These calculated values have been blurred a little, so none is exact

Within approximate HSE06, Fe on Ga's site next to interstitial Be in wurtzite GaN (space group P63mc) is found to have a (+/0) CTL above the VBM of 3.58 eV.
A magnesium-for-silicon substitution paired with a boron-for-silicon substitution (MgSi–BSi) in low quartz (SiO$_2$) was studied in approximate HSE06 (remark: B_Si–Mg_Si(-3) may not be converged), where its (2-/3-) CTL above the VBM equals 4.95 eV.
Within approximate HSE06, an oxygen self-interstitial paired with a germanium-for-gallium substitution (O$_\text{i}$–Ge$_\text{Ga}$) in β-Ga$_2$O$_3$ is found to have a (2+/+) CTL above the VBM of 0.86 eV.
Within approximate HSE06, a phosphorus-for-silicon substitution paired with a phosphorus-for-silicon substitution (PSi–PSi) in sinoite (Si$_2$N$_2$O) is found to have a (2+/0) CTL above the VBM of 3.06 eV.
Within approximate HSE06, a magnesium-for-copper substitution (MgCu) in cuprite (Cu$_2$O) (remark: the host may rearrange around Mg_Cu(-1)) is found to have an acceptor ionization energy (0/-) of 1.68 eV.
Within approximate HSE06, a nitrogen-for-oxygen substitution paired with a lanthanum-for-hafnium substitution (NO–LaHf) in monoclinic HfO$_2$ (remark: La_Hf–N_O(+1) has rearranged away from the named sites; the host may rearrange around La_Hf–N_O(+1); La_Hf–N_O(0) has rearranged away from the named sites; the host may rearrange around La_Hf–N_O(0)) is found to have a (+/0) CTL above the VBM of 2.17 eV.
A hydrogen interstitial paired with a nitrogen-for-oxygen substitution (H$_\text{i}$–N$_\text{O}$) in A-La$_2$O$_3$ was studied in approximate HSE06, where its (0/2-) CTL above the VBM equals 3.93 eV.
A nitrogen-for-oxygen substitution paired with a nitrogen-for-oxygen substitution (NO–NO) in InGaZnO$_4$ (space group P2/m) (long-range-ordered alloy) was studied in approximate HSE06, where its (+/-) CTL above the VBM equals 2.12 eV.
An indium-for-gallium substitution paired with antisite gallium on the arsenic sublattice (InGa–GaAs) in GaAs was studied in approximate HSE06, where its acceptor ionization energy (0/-) equals -0.11 eV.
An aluminum-for-zinc substitution (AlZn) in ZnTe was studied in approximate HSE06 (remark: at or just beyond a band edge in HSE06), where its (+/-) CTL above the VBM equals 2.55 eV.
An yttrium-for-zirconium substitution paired with an yttrium-for-zirconium substitution (YZr–YZr) in ordered Hf$_{0.5}$Zr$_{0.5}$O$_2$ (space group Pc) (long-range-ordered alloy) was studied in approximate HSE06, where its (0/2-) CTL above the VBM equals 1.08 eV.
A hydrogen interstitial paired with a hafnium-for-aluminum substitution (H$_\text{i}$–Hf$_\text{Al}$) in theta-Al$_2$O$_3$ was studied in approximate HSE06, where its (2+/0) CTL above the VBM equals 3.57 eV.